Approximate values from a learned model for known or invented materials (not simulated directly):

Task: estimate the ML-HSE06 result for Sr3CaZn2W2S3O9 (P4/mmm).
Answer: ε_∞ 4.7